Values estimated by a neural network for known or invented materials

Calculations on NbS on InGaP2(110) with ML-r2SCAN with HSE06 band edges (remark: this method failed a lab check) yield an E_c − E_F at the interface of 0.83 eV.

Calculations on the CdSe(000-1)–RhPb2 interface with ML-r2SCAN with HSE06 band edges (remark: this method failed a lab check) yield an E_c − E_F at the interface of 0.17 eV.

Calculations on the GaN(10-10)–Nb3Au interface with ML-r2SCAN with HSE06 band edges (remark: this method failed a lab check) yield an E_c − E_F at the interface of 0.82 eV.

Calculations on the ZnS(001)–Pt2Si interface with ML-r2SCAN with HSE06 band edges (remark: this method failed a lab check) yield an E_c − E_F at the interface of 1.63 eV.

With ML-r2SCAN with HSE06 band edges, we obtain for Ti3Pt on Ga2AsSb(110) (remark: this method failed a lab check) an E_c − E_F at the interface of 0.04 eV.

Calculations on the InGaP2(001)–MoRh3 interface with ML-r2SCAN with HSE06 band edges (remark: this method failed a lab check) yield an E_c − E_F at the interface of 0.85 eV.

With ML-r2SCAN with HSE06 band edges, we obtain for the O-terminated diamond(111)–V3Pt interface (remark: this method failed a lab check) an E_c − E_F at the interface of 3.01 eV.

With ML-r2SCAN with HSE06 band edges, we obtain for Pd2Ge on ZnO(000-1) (remark: this method failed a lab check) an E_c − E_F at the interface of 0.55 eV.

With ML-r2SCAN with HSE06 band edges, we obtain for the SiGe(110)–CaMg2 interface (remark: this method failed a lab check) an E_c − E_F at the interface of 0.62 eV.

Calculations on the diamond(110)–YB12 interface with ML-r2SCAN with HSE06 band edges (remark: this method failed a lab check) yield an E_c − E_F at the interface of 4.49 eV.

Calculations on Ta2AlC on InP(001) with ML-r2SCAN with HSE06 band edges (remark: this method failed a lab check) yield an E_c − E_F at the interface of 0.20 eV.

With ML-r2SCAN with HSE06 band edges, we obtain for the Si(111)–V3Sn interface (remark: this method failed a lab check) an E_c − E_F at the interface of 0.35 eV.